Estimates for ideal, clean interfaces

With ML-estimated r2SCAN+rVV10, we obtain for a Pm-3m ErMg(100)/I-4 Zr3Te(110) junction a separation work of 2.6 J/m².
With ML-estimated r2SCAN+rVV10, we obtain for a C2/c Pd5B2(100)/Fd-3m LuRh2(110) junction a separation work of 3.8 J/m².
Calculations on Pm-3m AuZn(110) on P-4m2 HgCdTe2(001) [zincblende (100)] with ML-estimated r2SCAN+rVV10 (remark: this method failed a lab check: work of separation) yield a separation work of 0.7 J/m².
Calculations on a P4/mbm Nb3B2(100)/P-3m1 CaMg2Bi2(10-11) junction with ML-estimated r2SCAN+rVV10 (remark: this method failed a lab check: work of separation) yield a separation work of 1.7 J/m².